Estimates for ideal, clean interfaces

We ran ML-estimated r2SCAN+rVV10 on I-4 Zr3Te(110) on P42/mnm SnO2(100) (remark: this method failed a lab check: work of separation) and found that its work of separation is 5.35 J/m².
When Ta2N(0001)/LaTe(100) is calculated with ML-estimated r2SCAN+rVV10, the work of separation is 2.2 J/m².
When MgPd(110)/CoSi2(111) is calculated with ML-estimated r2SCAN+rVV10, the work of separation is 2.65 J/m².
We ran ML-estimated r2SCAN+rVV10 on Ru(10-11)/BaAl2O4(0001) (remark: this method failed a lab check: work of separation) and found that its work of separation is 1.62 J/m².
When CuInSe2(110)/SrSnO3(001) is calculated with ML-estimated r2SCAN+rVV10, the work of separation is 1.15 J/m².
We ran ML-estimated r2SCAN+rVV10 on Ni(001) on LaAlO3(10−14) (remark: this method failed a lab check: a work of adhesion's change between two substrates) and found that its work of separation is 1.63 J/m².
We ran ML-estimated r2SCAN+rVV10 on Ni2B(101)/BaMoO3(100) and found that its work of separation is 2.33 J/m².
When NiAs(10-11)/LaMg(110) is calculated with ML-estimated r2SCAN+rVV10, the work of separation is 2.68 J/m².